Estimates from a network trained on simulations (not simulated directly):

Within ML-r2SCAN, H₃O₅NaMo (No. 33) is found to have a largest longitudinal d of 9 pC/N. SeTa₂Hf₃ (No. 123) was studied in ML-r2SCAN, where its bulk over shear modulus equals 2.2.